Rough figures, taken from calculations and perturbed at random

polar orthorhombic HfO2 [Pca21], complex of Hf-site Ta and Hf-site Zr / approximate hybrid DFT (HSE06) / binding energy E_b for (Ta_{Hf}–Zr_{Hf})⁻ formed from Ta_{Hf}⁻ + Zr_{Hf}⁰ (isolated defects minus complex): -0.28 eV
α-Al2O3, complex of O-site Cl and Al-site Si / approximate hybrid DFT (HSE06) / (2+/0) level relative to the valence band maximum: 6.05 eV
4H-SiC, complex of C-site B and Si-site Mg / approximate hybrid DFT (HSE06) (remark: B_C–Mg_Si(+3) can rearrange into a lower defect; B_C–Mg_Si can rearrange into a lower defect) / (3+/−) level's depth below the conduction band minimum: 2.44 eV